- ZnInAsSe (R3m, no. 160): ML-r²SCAN G-modulus 28.2 GPa
- Sr₁₆Pt₇ (Fm-3m, no. 225): ML-r²SCAN G-modulus 13.4 GPa
- Hg₂BiTeO₆ (P-1, no. 2): ML-HSE06 G-modulus 27.0 GPa
- Zr₁₆Co₃Cu₂Ru₃ (P3m1, no. 156): ML-r²SCAN G-modulus 35.0 GPa
- SrPt₃H₂ (P6/mmm, no. 191): ML-r²SCAN G-modulus 54 GPa
- Ba₂Sr₂MgAgPt₂ (Immm, no. 71): ML-r²SCAN G-modulus 14.4 GPa
- La₃HSe₂O₈ (C2/m, no. 12): ML-r²SCAN G-modulus 30.9 GPa
- GdNiGe₃ (C2, no. 5): ML-r²SCAN G-modulus 55 GPa
- TlMn₃S₆ (P-3m1, no. 164): ML-r2SCAN+D4 G-modulus 17.4 GPa
- InRh₃Si₂ (P6/mmm, no. 191): ML-r²SCAN G-modulus 91 GPa
- NiWSiO₆ (P1, no. 1): ML-r²SCAN G-modulus 81 GPa
- Ga₃Zn₄Si₄ (P4₁22, no. 91): ML-GGA-PBEsol G-modulus 32.8 GPa
- NaNb₂AgO₆ (Pbcm, no. 57): ML-r²SCAN G-modulus 61 GPa
- La₂Y₃Pd₅Pb₅ (C2/m, no. 12): ML-r²SCAN G-modulus 31.2 GPa
- Pd₅S₄ (P2₁/c, no. 14): ML-r2SCAN+rVV10 G-modulus 37.1 GPa
- Er₃RhS₆ (F222, no. 22): ML-r2SCAN+rVV10 G-modulus 33.3 GPa